Estimates for ideal, clean interfaces

{"compound": "TmTl (111) covered by Pt2Te3 (0001)", "method": "estimated r²SCAN+rVV10", "W_sep [J m⁻²]": 1.65}
{"compound": "Li3As (10-10) covered by Rh (110)", "method": "estimated r²SCAN+rVV10", "remark": "this method failed a lab check: work of separation", "W_sep [J m⁻²]": 2.16}
{"compound": "Nb2AlC (0001) covered by Al (110)", "method": "estimated r²SCAN+rVV10", "W_sep [J m⁻²]": 3.85}
{"compound": "Yb (110) covered by Mo2C (010)", "method": "estimated r²SCAN+rVV10", "W_sep [J m⁻²]": 2.73}
{"compound": "LiYF4 (101) covered by La (111)", "method": "estimated r²SCAN+rVV10", "remark": "this method failed a lab check: a work of adhesion's change between two substrates", "W_sep [J m⁻²]": 0.68}
{"compound": "K(110) on TiO2-ended SrTiO3(001) (cubic perovskite structure)", "method": "estimated r²SCAN+rVV10", "remark": "this method failed a lab check: a work of adhesion's change between two substrates", "W_sep [J m⁻²]": 1.15}
{"compound": "Fm-3m CaTe(100) on F-43m AlSb(110)", "method": "estimated r²SCAN+rVV10", "W_sep [J m⁻²]": 0.26}
{"compound": "AuSn4 (010) covered by ScSb (100)", "method": "estimated r²SCAN+rVV10", "W_sep [J m⁻²]": 0.75}